Machine-learning estimates, not calculations

YNi2(110)/Nb3Si(110) by surrogate r2SCAN+rVV10 => work of separation 4.3 J/m²
P63/mmc RhTe(10-11) on I-42d ZnSiAs2(110) by surrogate r2SCAN+rVV10 (remark: this method failed a lab check: work of separation) => work of separation 1.6 J/m²